Estimates for ideal, clean interfaces

Within ML-r2SCAN+rVV10, a cubic Cu3Au(110)/rhombohedral NdAlO3(11-20) junction (remark: this method failed a lab check: work of separation) is found to have a work of separation of 1.33 J/m². Within ML-r2SCAN+rVV10, P-6m2 NbN(10-10) on Fd-3m LiZn(100) is found to have a work of separation of 1.7 J/m².